MgBr2(0001) on a Nb2O5(111) substrate by ML-r2SCAN+rVV10 with HSE06 band edges → valence-band edge of MgBr2 above that of Nb2O5 0.29 eV
Fm-3m LiBr(100) on R-3c GaF3(01-12) by ML-r2SCAN+rVV10 with HSE06 band edges → valence-band edge of LiBr above that of GaF3 4.99 eV
InGaSb2(100) [zincblende (110)] on a KO(010) substrate, coincidence cell 3 by ML-r2SCAN+rVV10 with HSE06 band edges → valence-band edge of InGaSb2 above that of KO 0.98 eV
Zr3GeO8(103) on a Bi2GeTe4(0001) substrate by ML-r2SCAN+rVV10 with HSE06 band edges → valence-band edge of Zr3GeO8 above that of Bi2GeTe4 -2.77 eV
RbIO3(11-20) on a NaF(100) substrate by ML-r2SCAN+rVV10 with HSE06 band edges → valence-band edge of RbIO3 above that of NaF 2.12 eV
ZnCl2(010) on a Ca3SiO(001) substrate by ML-r2SCAN+rVV10 with HSE06 band edges → valence-band edge of ZnCl2 above that of Ca3SiO -4.64 eV
ZnTe(110) on a CdTe(100) substrate by ML-r2SCAN+rVV10 with HSE06 band edges → valence-band edge of ZnTe above that of CdTe 0.04 eV
BiOBr(001) on a BaSnO3(110) substrate by ML-r2SCAN+rVV10 with HSE06 band edges → valence-band edge of BiOBr above that of BaSnO3 -0.29 eV
YScO3(110) on a GeF2(011) substrate by ML-r2SCAN+rVV10 with HSE06 band edges → valence-band edge of YScO3 above that of GeF2 -0.56 eV
B6O(0001) on a NaMgAs(001) substrate by ML-r2SCAN+rVV10 with HSE06 band edges → valence-band edge of B6O above that of NaMgAs -2.17 eV
LiBr(110) on a SrMg2N2(0001) substrate by ML-r2SCAN+rVV10 with HSE06 band edges → valence-band edge of LiBr above that of SrMg2N2 -2.70 eV
R-3c InF3(0001) on F-43m InAs(110) by ML-r2SCAN+rVV10 with HSE06 band edges → valence-band edge of InF3 above that of InAs -5.30 eV
Li2PdO2(001) on a Sr3V2O8(01-15) substrate by ML-r2SCAN+rVV10 with HSE06 band edges → valence-band edge of Li2PdO2 above that of Sr3V2O8 2.23 eV
Ag2MoO4(111) on a LiNbO2(0001) substrate by ML-r2SCAN+rVV10 with HSE06 band edges → valence-band edge of Ag2MoO4 above that of LiNbO2 -2.08 eV
CsAgO(110) on a GaAs(110) substrate by ML-r2SCAN+rVV10 with HSE06 band edges → valence-band edge of CsAgO above that of GaAs 0.18 eV
Cu3TaTe4(110) on a Sm2O2S(01-11) substrate by ML-r2SCAN+rVV10 with HSE06 band edges (remark: 4f levels left out) → valence-band edge of Cu3TaTe4 above that of Sm2O2S 1.62 eV